Machine-learning estimates, not calculations

Within estimated HSE06, Cd on Zn's site next to interstitial Cr in wurtzite ZnO in P63mc is found to have a fixed-charge binding energy for Cd_Zn(0) + Cr_i(0) → Cd_Zn–Cr_i(0) of 0.24 eV.

The C_i-Co_i pair in HfO2 in Pca21 was studied in ML-estimated HSE06, where its complex binding energy, C_i(+4) + Co_i(+1) → C_i–Co_i(+5) equals -0.37 eV.

The Ag_Si-Pt_Si complex in silicon was studied in ML-HSE06, where its binding energy (attraction positive) for Ag_Si(0) + Pt_Si(+1) → Ag_Si–Pt_Si(+1) equals 1.46 eV.

The Cd_Al-Sn_Al pair in wurtzite AlN in P63mc was studied in ML-predicted HSE06, where its neutral binding energy equals 4.34 eV.

A single Sr atom replacing Ga immediately neighbouring C at a site normally held by N in wurtzite GaN was studied in ML-HSE06, where its binding energy (positive if they attract) (C_N(+1) + Sr_Ga(+1) → C_N–Sr_Ga(+2)) equals 2.09 eV.

A complex of a single Sn atom replacing Si and the O_i defect at nearest-neighbour separation in 4H-SiC was studied in ML-HSE06, where its binding energy (positive if they attract) (Fermi level at the valence band's top) equals -0.1 eV.

Al on In's site next to C on In's site in bixbyite In2O3 was studied in surrogate HSE06, where its binding energy (positive if they attract) (Al_In(0) + C_In(+1) → Al_In–C_In(+1)) equals 0.4 eV.

Within estimated HSE06, N on O's site next to a vacancy of Hf in Hf0.5Zr0.5O2 in hafnia's polar orthorhombic form, with Hf and Zr in alternate (001) planes is found to have a pair binding energy (N_O(-1) + v_Hf(-4) → N_O–v_Hf(-5)) of -0.68 eV.

Within surrogate HSE06, Ba replacing an Al atom paired with a Fe interstitial in θ-Al2O3 is found to have a binding energy (positive if they attract) (Ba_Al(-1) + Fe_i(+1) → Ba_Al–Fe_i(0)) of 0.84 eV.

One Y atom in place of a host Zr atom as a nearest neighbour of W substituting for Zr in monoclinic ZrO2 was studied in estimated HSE06, where its fixed-charge binding energy for W_Zr(-1) + Y_Zr(-1) → W_Zr–Y_Zr(-2) equals -0.12 eV.

Within ML-estimated HSE06, a complex of the hafnium vacancy and interstitial nickel in HfSiO4 in I41/amd is found to have an association energy for v_Hf(-4) + Ni_i(+2) → v_Hf–Ni_i(-2) of 5.08 eV.

Within surrogate HSE06, Co at an interstitial site paired with a vacancy on the P sublattice at nearest-neighbour distance in zinc-blende InP in F-43m is found to have a binding energy (positive if they attract) (Fermi level at mid-gap) of 0.49 eV.

A complex of a single N atom replacing As and Fe at an interstitial site at nearest-neighbour separation in zinc-blende GaAs in F-43m was studied in ML-predicted HSE06, where its binding energy (positive if they attract) (N_As(0) + Fe_i(+1) → N_As–Fe_i(+1)) equals 0.12 eV.

Substitutional carbon on the germanium sublattice paired with a V_O vacancy in rutile GeO2 was studied in ML-HSE06, where its binding energy of the complex formed via C_Ge(0) + v_O(+2) → C_Ge–v_O(+2) equals 1.57 eV.

Within surrogate HSE06, a nearest-neighbor pair of Ga at a Mo site and a Ba atom occupying a Mo site in 2H-MoS2 is found to have a complex binding energy for total charge -1 of 1.31 eV.

Ca on the Zn sublattice next to substitutional W on the Ga site in InGaZnO4 in P2/m (an ordered alloy) was studied in surrogate HSE06, where its binding energy for E_F pinned at the conduction band's bottom equals 0.07 eV.

The C_N-Mn_i pair in orthorhombic Si2N2O was studied in ML-HSE06, where its binding energy (positive if they attract) (Fermi level at the valence band's top) equals 1.18 eV.

A nitrogen atom occupying a carbon site paired with an O_C substitution in diamond was studied in estimated HSE06, where its defect-pair binding energy for N_C(+1) + O_C(0) → N_C–O_C(+1) equals 2.51 eV.

Within estimated HSE06, the nearest-neighbour configuration of the Ge_i defect and interstitial Mn in germanium is found to have a complex binding energy with E_F at the conduction band's bottom of 1.28 eV.

Within ML-HSE06, an interstitial K atom and O on the Mg sublattice on neighbouring sites in MgO in Fm-3m is found to have an association energy for O_Mg(0) + K_i(+1) → O_Mg–K_i(+1) of 0.96 eV.

Si substituting for O immediately neighbouring the Mo_Sn substitutional defect in rutile SnO2 was studied in ML-HSE06, where its energy released by the reaction Mo_Sn(+1) + Si_O(-1) → Mo_Sn–Si_O(0) equals 1.72 eV.

Within ML-estimated HSE06, Ta at a site normally held by Ga in the first coordination shell of Ti at a site normally held by Ga in In0.5Ga0.5As, with In and Ga in alternate (001) planes (the real alloy is mostly random) is found to have a binding energy when E_F lies at the valence band's top of -0.5 eV.

Within estimated HSE06, C on O's site next to N on O's site in β-Ga2O3 is found to have a binding energy when E_F lies at the host's own trapped hole's level of -1.94 eV.

O on Si's site next to P on Si's site in α-quartz SiO2 in P3221 was studied in surrogate HSE06, where its defect-pair binding energy for O_Si(-2) + P_Si(-1) → O_Si–P_Si(-3) equals 0.33 eV.